Surrogate-model predictions

{"formula": "TiSi2(010) (Cmcm)/monoclinic Nb2Se3(10-1) interface", "xc": "ML-predicted r2SCAN+rVV10", "work of separation [J/m²]": 1.5}
{"formula": "cubic AlSb(110)/orthorhombic Rb2S3(100) interface", "xc": "ML-predicted r2SCAN+rVV10", "work of separation [J/m²]": 0.8}
{"formula": "B2 PrCd(100)/orthorhombic Ru5Si3(010) interface", "xc": "ML-predicted r2SCAN+rVV10", "work of separation [J/m²]": 3.8}
{"formula": "hexagonal close-packed Lu(0001)/rhombohedral NaHF2(11-20) interface", "xc": "ML-predicted r2SCAN+rVV10", "remark": "this method failed a lab check: work of separation", "work of separation [J/m²]": 1}
{"formula": "BaO-terminated BaZrO3(001) covered by Os(0001)", "xc": "ML-predicted r2SCAN+rVV10", "remark": "this method failed a lab check: a work of adhesion's change between two substrates", "work of separation [J/m²]": 0.7}
{"formula": "Fm-3m Ir(111) on Pm-3m Ca3SnO(110)", "xc": "ML-predicted r2SCAN+rVV10", "remark": "this method failed a lab check: work of separation", "work of separation [J/m²]": 2.1}
{"formula": "P63/mmc Cd(0001) on Im-3m K(100)", "xc": "ML-predicted r2SCAN+rVV10", "work of separation [J/m²]": 0.6}
{"formula": "cubic YIr2(110)/monoclinic Ga2Se3(010) interface", "xc": "ML-predicted r2SCAN+rVV10", "remark": "this method failed a lab check: work of separation", "work of separation [J/m²]": 2.3}
{"formula": "Fm-3m Fe3Al(100) on I-42d CuPN2(101)", "xc": "ML-predicted r2SCAN+rVV10", "remark": "this method failed a lab check: work of separation", "work of separation [J/m²]": 3.2}
{"formula": "Ta2O5(111) covered by Hf(0001)", "xc": "ML-predicted r2SCAN+rVV10", "remark": "this method failed a lab check: a work of adhesion's change between two substrates", "work of separation [J/m²]": 2.8}
{"formula": "orthorhombic Hf3AlN(001)/orthorhombic PdS2(001) interface", "xc": "ML-predicted r2SCAN+rVV10", "remark": "this method failed a lab check: work of separation", "work of separation [J/m²]": 2.5}
{"formula": "monoclinic NbSb2(001)/NaCl-type HoN(100) interface", "xc": "ML-predicted r2SCAN+rVV10", "remark": "this method failed a lab check: work of separation", "work of separation [J/m²]": 1.9}
{"formula": "rhombohedral perovskite LaCuO3(10-14)/cubic ZnSe(110) interface", "xc": "ML-predicted r2SCAN+rVV10", "remark": "this method failed a lab check: work of separation", "work of separation [J/m²]": 1.2}
{"formula": "orthorhombic YGe3(010)/sodalite-type Ca4Al6O13(100) interface", "xc": "ML-predicted r2SCAN+rVV10", "remark": "this method failed a lab check: work of separation", "work of separation [J/m²]": 1.5}
{"formula": "rhombohedral Sb(01-15)/body-centered cubic Mo(100) interface", "xc": "ML-predicted r2SCAN+rVV10", "work of separation [J/m²]": 3.2}
{"formula": "tetragonal HfH2(101)/orthorhombic SrCO3(100) interface", "xc": "ML-predicted r2SCAN+rVV10", "remark": "this method failed a lab check: work of separation", "work of separation [J/m²]": 0.8}
{"formula": "face-centered cubic Rh(110)/tetragonal CuAl2(101) interface", "xc": "ML-predicted r2SCAN+rVV10", "work of separation [J/m²]": 5}
{"formula": "hexagonal YB2(11-20)/NaCl-type KH(110) interface", "xc": "ML-predicted r2SCAN+rVV10", "remark": "this method failed a lab check: work of separation", "work of separation [J/m²]": 1.3}